Estimates from a network trained on simulations for known or invented materials

When a neutral W vacancy in NbW5In4 in P4/mmm (W-rich) is calculated with ML-r²SCAN, the defect formation energy is 0.97 eV. When a V_Cu⁰ center in AlCu4Pt5 in No. 123 (in the copper-rich limit) is calculated with ML-r²SCAN, the defect formation energy is 1.04 eV. When a neutral S vacancy in GeSiS4 in I-4 (S-rich) is calculated with ML-r²SCAN, the defect formation energy is 1.87 eV. We ran ML-r²SCAN on a V_B⁰ center in B12Mg in No. 225 (in the boron-rich limit) and found that its defect formation energy is 3.16 eV.